Estimates, from a fitted model

# ML-estimated band gap [eV]; ML-estimated formation enthalpy [eV/atom]; ML-estimated modulus of compression [gigapascals]
Al₀.₈₉Ga₀.₁₁N (P6₃mc, no. 186): 5.6 -1.5 205
Zr₂O₀.₆S₀.₄N₂: 3.1 -2.2 188
AlAgSeS: 2.9 -0.8 63
TmAsSe₄ (P4̄2c, no. 112): 1.3 -0.9 38.5
Y4Ti0.95Ru0.05Se4O4: 0.27 -2.9 80
CoCu₄Si₂S₇: 1.8 -0.60 84
Pb₀.₅₄Ge₀.₄₆S: 1.3 -0.47 40.0
AgGa₀.₃₂In₀.₆₈Se₂: 1.4 -0.48 47.0
V₂GeO₅: 1.3 -2.4 160
Be₃Al₂Si₁.₈Ge₄.₂O₁₈: 7.0 -2.7 158
YHS: 2.7 -1.7 92
FeCl1.6Br0.4: 3.7 -1.1 24.7
Na₂Zr₀.₄Pb₀.₆Mo₃O₁₂: 3.2 -2.1 58
Bi₀.₉₈Fe₀.₉Ir₀.₁O₃: 2.2 -1.4 99
NbCu₃Se₀.₁₇S₃.₈₃: 2.5 -0.71 43.5
PrTmO₃: 5.4 -3.9 154
Ag₀.₈₅Li₀.₁₅S₄P₃O₂₀: 2.9 -1.7 32.4
MnYCuSe3 (Pnma): 1.7 -1.2 54
YNdO₃: 5.4 -3.8 149
Pr₆GeTe₅S₅: 1.3 -1.8 62
Sb₁.₉₆As₀.₀₄S₃: 1.7 -0.28 26.8
Al₂GaBiS₆: 2.2 -1.0 37.2
In2Pt3Se7I: 1.3 -0.45 35.5
CaZn₂GeSe₄: 2.0 -1.0 43.1
Li₃Nb₉(MoO₈)₄: 1.5 -2.6 142
ZnHg3(OCl2)2: 2.8 -0.9 32.2
ZnAlAsS: 2.5 -0.8 75
OGaSi6: 1.0 -0.39 90
Mg2Si0.1975Ge0.5925Sn0.2Sb0.01: 0.61 -0.33 52
Ti₄H₁₉Cs₁₉Hg₇Sb₄Se₁₉: 1.6 -0.73 16.9
Zn₀.₀₄Ni₀.₉₆O (Fm3̄m, no. 225): 3.9 -1.3 192
Nd₄FeSe₆O: 1.1 -2.1 72